Within ML-r2SCANh, orthorhombic CeS7Sr3 (Imm2) (remark: without LO-TO splitting) is found to have an ω_max(Γ) of 467 cm⁻¹. Within ML-r2SCAN, Mo3CoPtN (P213) is found to have a room-temperature resistivity of 112 uOhm cm. SiO2/HfO2 (amorphous, oxide dipole layer with P/Na = 75/25) was studied in ML-r2SCAN (remark: a learned potential made the glass; this method failed a lab check; the HfO2 is largely crystalline), where its ΔV_th equals -0.829 V. monoclinic niobium pentoxide(010) (C2/m) (from the bulk band edges) was studied in ML-r2SCAN, where its ionization potential (IP) equals 6.94 eV.